README: all listed values are machine-learned estimates of what the stated method would give and should not be cited as calculations or measurements. Some random noise has been added.

Based on surrogate HSE06 hybrid DFT, the cumulative binding energy for a complex of one vacancy and two P and one Mg on adjoining lattice sites in diamond cubic Si (Fd-3m, no. 227) (remark: all defects neutral) is estimated at 5.8 eV.
If you need the pairing energy (> 0 is attractive) for neutral defects for a vanadium interstitial defect adjacent to substitutional C on the O site in Cu2O (Pn-3m), surrogate HSE06 hybrid DFT gives about 1.9 eV.
Going by surrogate HSE06 hybrid DFT, the binding energy Eb (neutral defects, positive = bound) for the C_Si–Ba_Si center in silicon should be 1.3 eV.
In surrogate HSE06 hybrid DFT, the binding energy E_b (positive = bound) for neutral pair from neutral constituents associated with Sc on Hf's site next to interstitial B in monoclinic HfO2 (P21/c) is 5.5 eV.
Our surrogate r2SCAN meta-GGA estimate of the interfacial segregation energy for a single P atom replacing Si at an interface site in the Sc₃In/Si(110) stack (remark: an idealized interface) is -0.96 eV.
Property: interfacial segregation energy; system: C occupying one Ge site located at the Ge(111)/Be boundary (remark: an idealized interface); surrogate r2SCAN meta-GGA value: -0.6 eV.
Going by surrogate r2SCAN meta-GGA, the relaxed separation energy per unit area for the CuAu(101)/Ni₂Si(210) junction incorporating Cl impurities at 1.2e15 cm⁻² (remark: not checked against measurements) should be 1.1 J m⁻².
In surrogate HSE06 hybrid DFT, the binding energy (neutral pair relative to its separate neutral parts, positive if bound) associated with a complex of the Mo adatom and an added Mn atom on top of the layer at nearest-neighbour separation in monolayer WS₂ is 2.8 eV.
When the Ag(111)/B-terminated TaB₂(0001) interface with 12.1 Zr atoms per square nanometre (remark: this method has passed no lab check, and failed one on pairs that react) is treated with surrogate r²SCAN+rVV10, the impurity-modified work of separation is 3.6 J m⁻².
At the surrogate r2SCAN meta-GGA level, the bulk-to-interface segregation energy for the K/Si(001) heterointerface hosting the F_i defect (remark: an idealized interface) is -3.9 eV.
The surrogate r2SCAN meta-GGA prediction for the interfacial segregation energy of Te substituting for Si at an interface site in the YNi/Si(001) stack (remark: an idealized interface) is about -1.88 eV.
Surrogate r2SCAN meta-GGA predicts the best-site segregation energy for the Nb_i defect in the interfacial region of ZrNi₂Ga/SiGe(001) (remark: an idealized interface) to be -2.11 eV.
The surrogate r²SCAN+rVV10 functional places the work of separation (relaxed, with the impurity staying on whichever surface gives the lower energy) for ScB₂(10-11) covered first with a sheet density of 6.0e14 N atoms per cm² and then with RuAl(110) (remark: this method has passed no lab check, and failed one on pairs that react) at 2.94 J m⁻².
The predicted binding energy (neutral defects, energy released on pairing) for a vacancy of Sn next to Ni on Sn's site in rutile SnO2 (P42/mnm), using surrogate HSE06 hybrid DFT, is about 0.63 eV.
Evaluating the relaxed work of separation (impurity left on the energetically preferred surface) for the Nb(110)/LiF(110) interface with 9.0 Ti atoms per square nanometre (remark: this method failed a lab check: a work of adhesion's change between two substrates) with surrogate r²SCAN+rVV10 gives about 1.2 J m⁻².
The predicted binding energy of the complex (neutral defects, positive = bound) for Zn on Si's site next to interstitial Ta in zinc-blende SiGe (F-43m, an ordered alloy), using surrogate HSE06 hybrid DFT, is 1.9 eV.
Q: What is the surrogate HSE06 hybrid DFT E_bind (neutral defects, > 0 is attractive) for Ag on Si's site next to F on C's site in 3C-SiC (F-43m)? A: 4.0 eV.
